Machine-learning estimates, not calculations

I4/mcm W2B(211) on P-31m SrSb2O6(11-20) by estimated r2SCAN+rVV10 (remark: this method failed a lab check: work of separation) => ideal work of separation (W$_{sep}$) 3.17 J/m^2
Pmc2$_1$ InGaN$_2$(100) [wurtzite (11-20)] deposited on Fm$\bar{3}$m ThO$_2$(110) by estimated r2SCAN+rVV10 => ideal work of separation (W$_{sep}$) 1.08 J/m^2
Fm$\bar{3}$m Ag(111) deposited on Fm$\bar{3}$m Rh$_2$P(111) by estimated r2SCAN+rVV10 => ideal work of separation (W$_{sep}$) 2.2 J/m^2
Fd$\bar{3}$m YNi$_2$(110) deposited on Pbcn Rh$_2$S$_3$(001) by estimated r2SCAN+rVV10 (remark: this method failed a lab check: work of separation) => ideal work of separation (W$_{sep}$) 3.41 J/m^2